Surrogate-model predictions

Calculations on the Ni3P(100)/YSb(100) interface with ML-r2SCAN+rVV10 yield a W_sep of 2.25 J m⁻².
With ML-r2SCAN+rVV10, we obtain for the Mo5Si3(110)/TiSb2(110) interface a W_sep of 2.59 J m⁻².
With ML-r2SCAN+rVV10, we obtain for C2/c Y2MoO6(010) on R-3m NaRhO2(0001) a W_sep of 1.08 J m⁻².
Calculations on the Cu2SnTe3(101)/BaO2(001) interface with ML-r2SCAN+rVV10 (remark: this method failed a lab check: work of separation) yield a W_sep of 0.63 J m⁻².
With ML-r2SCAN+rVV10, we obtain for P-421c Pd4Se(110) on Fm-3m Au(111) a W_sep of 2.65 J m⁻².
Calculations on the ZrRh3(111)/InSb(111)A interface with ML-r2SCAN+rVV10 (remark: this method failed a lab check: work of separation) yield a W_sep of 2.58 J m⁻².
Calculations on MgSiN2(100) with a Ti(0001) overlayer with ML-r2SCAN+rVV10 (remark: this method failed its lab check) yield a W_sep of 3.04 J m⁻².
Calculations on the B(10-11)/InF3(0001) interface with ML-r2SCAN+rVV10 yield a W_sep of 2.04 J m⁻².
With ML-r2SCAN+rVV10, we obtain for the Zr2Ni(101)/OsSb2(010) interface (remark: this method failed a lab check: work of separation) a W_sep of 3.03 J m⁻².
Calculations on Ta2O5(111) with a La(111) overlayer with ML-r2SCAN+rVV10 (remark: this method failed a lab check: a work of adhesion's change between two substrates) yield a W_sep of 2.04 J m⁻².
Calculations on R-3 Ba2BiSbO6(11-20) on Fm-3m PbSe(100) with ML-r2SCAN+rVV10 yield a W_sep of 0.6 J m⁻².
Calculations on the PbO(100)/CaCl2(010) interface with ML-r2SCAN+rVV10 yield a W_sep of 0.21 J m⁻².
With ML-r2SCAN+rVV10, we obtain for the SnS(100)/La3TaO7(110) interface a W_sep of 0.8 J m⁻².
Calculations on the Ni2B(101)/In(101) interface with ML-r2SCAN+rVV10 yield a W_sep of 2.67 J m⁻².
Calculations on the TaN(10-10) [P-6m2]/Na2Te(110) interface with ML-r2SCAN+rVV10 (remark: this method failed a lab check: work of separation) yield a W_sep of 0.43 J m⁻².
Calculations on Fm-3m Ac(110) on Im-3m Mo(111) with ML-r2SCAN+rVV10 yield a W_sep of 2.88 J m⁻².
Calculations on the VIr3(111)/SiS2(100) interface with ML-r2SCAN+rVV10 (remark: this method failed a lab check: work of separation) yield a W_sep of 1.84 J m⁻².
With ML-r2SCAN+rVV10, we obtain for the Ta3AlC2(0001)/SnO(001) interface (remark: this method failed a lab check: work of separation) a W_sep of 1.73 J m⁻².
With ML-r2SCAN+rVV10, we obtain for the BaO(100)/PbF4(001) interface a W_sep of 1.15 J m⁻².
With ML-r2SCAN+rVV10, we obtain for the MnGa(001)/Nb2AlC(10-10) interface a W_sep of 3 J m⁻².
Calculations on Fm-3m CeO2(111) on Fm-3m Mg2Ge(111) with ML-r2SCAN+rVV10 yield a W_sep of 1.22 J m⁻².
Calculations on the Mo2GaC(0001)/CaMg2As2(0001) interface with ML-r2SCAN+rVV10 (remark: this method failed a lab check: work of separation) yield a W_sep of 2 J m⁻².
With ML-r2SCAN+rVV10, we obtain for I4/mmm Gd2BiO2(001) on Pm-3m BaMoO3(110) a W_sep of 2.17 J m⁻².
With ML-r2SCAN+rVV10, we obtain for the Nb5Te4(100)/BaSb2O6(10-12) interface (remark: this method failed a lab check: work of separation) a W_sep of 0.96 J m⁻².
Calculations on R-3m NaYS2(0001) on R-3 CrGeTe3(0001) with ML-r2SCAN+rVV10 yield a W_sep of 0.34 J m⁻².
With ML-r2SCAN+rVV10, we obtain for F-43m Li2AgSb(110) on P42/mnm MnF2(100) a W_sep of 1.16 J m⁻².
With ML-r2SCAN+rVV10, we obtain for the Os(10-11)/TaTe2(20-1) interface a W_sep of 1.79 J m⁻².
With ML-r2SCAN+rVV10, we obtain for I4/m Ti5Te4(110) on P-6m2 NbN(10-11) a W_sep of 1.81 J m⁻².
With ML-r2SCAN+rVV10, we obtain for the Nb(110)/Nb2O5(100) interface (remark: this method failed a lab check: work of separation) a W_sep of 3.59 J m⁻².
With ML-r2SCAN+rVV10, we obtain for the Mo2B(101)/ZrMo2(110) interface a W_sep of 6.01 J m⁻².
With ML-r2SCAN+rVV10, we obtain for the YB12(111)/Cu3Au(111) interface a W_sep of 3.76 J m⁻².
With ML-r2SCAN+rVV10, we obtain for the W2C(010)/NiAl(111) interface a W_sep of 4.78 J m⁻².